crystal  symmetry  method  shear modulus [GPa]
Mg8InTe3PSe5  Imma  ML-r²SCAN  38.5
Co4VZn3  I4/mmm  ML-r²SCAN  83